## KTaO₃(110) [Pm3̄m]/GdVO₄(100) [I4₁/amd]
ML-r2SCAN+rVV10 results
remark: this method failed a lab check
work of interfacial separation: 1.59 J m-2

## TiCoSb(110) [F4̄3m]/MgTe₂(100) [Pa3̄]
ML-r2SCAN+rVV10 results
remark: this method failed a lab check
work of interfacial separation: 1.48 J m-2

## SrCaSi(100) [Pnma]/AlP(110) [F4̄3m]
ML-r2SCAN+rVV10 results
remark: this method failed a lab check
work of interfacial separation: 1.12 J m-2

## VIr₃(110) [Pm3̄m]/AlAsO₄(0001) [P3₁21]
ML-r2SCAN+rVV10 results
remark: this method failed a lab check
work of interfacial separation: 2.19 J m-2